compound, symmetry, system, theory, remark, result
amorphous CaFe alloy (atomic ratio Ca:Fe = 72:28), -, -, ML-r²SCAN, a learned potential made the glass, per-atom formation energy 0.2 eV/atom
HfGe2 on 6H-SiC(0001), -, -, ML-r²SCAN with HSE06 band edges, this method failed a lab check, Schottky barrier Φ_n 0.8 eV
Hf₄B₂N₃, "P6₃/mcm, no. 193", -, ML-r²SCAN, -, resistivity ρ at 300 K 31 micro-ohm cm
YRu₂Ge₂, "I4/mmm, no. 139", -, ML-r²SCAN, without LO-TO splitting, ω_max(Γ) 292 cm^-1
La₅CuAg₄, "P4/mmm, no. 123", (101) face, ML-r²SCAN, -, E_vac − E_F 2.8 eV
AlAs (001)–WIr₃ interface, -, -, ML-r²SCAN with HSE06 band edges, this method failed a lab check, Schottky barrier Φ_n 0.9 eV
BaBe₂WN₄, "P31c, no. 159", "v(N)[0], N-rich conditions", ML-r²SCAN, -, formation enthalpy 3.5 eV
ZrPdPb, F-43m, "(100) surface, from the bulk band edges", ML-HSE, -, valence band maximum below the vacuum level 4.2 eV